Surrogate-model predictions

When AlAs(110) with a Pt2Si3(0001) overlayer is calculated with surrogate r2SCAN+rVV10 (remark: this method failed a lab check: work of separation), the work of separation per unit area is 1.26 J m⁻². When a film of Pb(001) on RhSi(001) is calculated with surrogate r2SCAN+rVV10 (remark: this method has passed no lab check, and failed one on pairs that react), the interface separation energy is 1.44 J m⁻². We ran surrogate r2SCAN+rVV10 on HfSe3(001) with an Ag2ZnSnS4(001) overlayer and found that its work of separation per unit area is 0.37 J m⁻². We ran surrogate r2SCAN+rVV10 on Ho2O2Se(01-11) with a PrN(100) overlayer and found that its work of separation per unit area is 1.22 J m⁻².